Estimates for ideal, clean interfaces

film of P6/mmm NdGa2 (10-12) on I-42d cadmium tin phosphide (110) by ML-predicted r2SCAN+rVV10 (remark: this method failed a lab check: work of separation) → work of separation 1.88 J/m²
film of P-3m1 GST (0001) on P-3m1 SrMg2N2 (0001) by ML-predicted r2SCAN+rVV10 → work of separation 0.51 J/m²